Estimates, from a fitted model

For each compound: ML-estimated elastic constant C44 [GPa]; ML-estimated Debye temperature [K]; ML-estimated thermal conductivity κ [W/(m K)]
MnCo2Ir 150 382 45.7
TbCoBr5 7.4 147 0.84
Gd0.68Yb0.1Er0.02Sc0.15B0.05AsO4 49 413 4.45
CdSb4 17 166 1.24
SrMgC2O6 34 492 3.14
RbBr0.04I0.96 3.0 110 1.74
Nb0.89Cr0.11 23 275 29.5
Pb0.5Mn0.5 32 183 8.0